Estimated by a model fitted to DFT

## 2H-AlN, Ag on Al's site next to Fe on Al's site
ML-estimated HSE06 results
binding energy (positive if they attract) (Ag_Al(-2) + Fe_Al(0) → Ag_Al–Fe_Al(-2)): 0.22 eV

## zinc-blende GaSb, Ti replacing a Ga atom beside an O_Sb substitution
ML-HSE06 results
neutral-state association energy: 1.19 eV

## rutile GeO2, substitutional B on the Ge site immediately neighbouring a single P atom replacing O
estimated HSE06 results
binding energy (positive if they attract) (Fermi level at mid-gap): 1.47 eV

## α-quartz SiO2, F_O-Be_i pair
ML-estimated HSE06 results
stabilization energy of the pair in F_O(+1) + Be_i(0) → F_O–Be_i(+1): 3.44 eV